Rough figures, taken from calculations and perturbed at random

Task: estimate the approximate HSE06 result for C on Al's site next to Mg on Al's site in corundum (Al2O3).
Answer: binding energy (positive if they attract) (C_Al(+1) + Mg_Al(-1) → C_Al–Mg_Al(0)) 0.57 eV

Task: estimate the approximate HSE06 result for a vacant N site next to As occupying one N site in hexagonal GaN.
Answer: energy gain upon As_N(0) + v_N(-1) → As_N–v_N(-1) 1.34 eV

Q: What does approximate HSE06 give for one Ga atom in place of a host Si atom directly beside a single B atom replacing Si in 4H-SiC?
A: The reaction energy gain for B_Si(0) + Ga_Si(0) → B_Si–Ga_Si(0) is 0.44 eV.

Q: What does approximate HSE06 give for Sr on Hf's site next to Ta on Hf's site in HfO2 (Pca21)?
A: The complex binding energy for total charge -2 is 0.42 eV.

Task: estimate the approximate HSE06 result for aluminum at a zirconium site paired with a silicon atom occupying a hafnium site in Hf0.5Zr0.5O2 in hafnia's polar orthorhombic form, with Hf and Zr in alternate (001) planes (remark: the host may rearrange around Al_Zr–Si_Hf(+2); the host may rearrange around Al_Zr(+1)).
Answer: defect-pair binding energy for Al_Zr(+1) + Si_Hf(+1) → Al_Zr–Si_Hf(+2) 0.84 eV